These calculated values have been blurred a little, so none is exact.

According to approximate HSE06, the metastable transition level above valence band (+5/+4) for carbon substituting for oxygen complexed with a hydrogen interstitial in o-hafnia (Pca2_1, orthorhombic) (remark: C_O–H_i(+5) may not be converged) equals about 3.2 eV.
Using approximate r2SCAN, we find that the conduction band offset (Ge less Si) for the Ge/Si(111) heterojunction is about 0.25 eV.
The binding energy (positive if they attract) (between neutral defects) that approximate HSE06 assigns to scandium substituting for hafnium complexed with titanium substituting for hafnium in baddeleyite-type hafnia is 0.07 eV.
Approximate r2SCAN+rVV10 with HSE06 band edges | Nb(110) bonded to ZrO2(−111) (baddeleyite type) | electron barrier | about 1.2 eV
Approximate r2SCAN segregation energy at the deepest site for vanadium-doped Mo at 500 K: -0.3 eV.
For an oxygen monovacancy complexed with a hydrogen interstitial in IGZO (P2/m, monoclinic, alloy with ordered site occupancy) (remark: v_O–H_i(+3) may not be converged), the binding energy (positive if they attract) (Fermi level at mid-gap) at the approximate HSE06 level of theory is -0.2 eV.
For S for Si in the film (site 1, with 4 Ti and 3 Si as neighbours) at a contact of amorphous Ti0.50Si0.50 on Si, wide sample 1, the approximate HSE06 with spin–orbit coupling shift of the electron barrier is 0.1 eV.
Question: For the interface of SiSn (3.125% Sn) with SiGe (50% Ge) on a (001) Si substrate, what is the hole barrier from the first layer into the second in approximate HSE06 with spin–orbit coupling? Answer: about -0.37 eV.
The approximate r2SCAN+rVV10 with HSE06 band edges number for the electron barrier from the lower sheet into the upper of PbI2/ZrS2 bilayer is 0.56 eV.
Q: What is the approximate LDA (Quantum ESPRESSO, on a learned potential's structure) segregation energy per defect for a Σ11(113) GB in Ir with interstitial C at site 1? A: -0.03 eV.
Estimated binding energy (positive if they attract) (between neutral defects) for rhenium substituting for molybdenum complexed with a hydrogen interstitial in 2H-molybdenum disulphide (P6_3/mmc, hexagonal) (remark: the donor level of Re_Mo is probably too deep) (approximate HSE06): about 1.1 eV.
Approximate r2SCAN+rVV10 | a VIr3(110) [Pm-3m]/SrCN2(01-12) [R-3m] stack (remark: this method failed a lab check: work of separation) | work of separation | about 2.57 J/m²
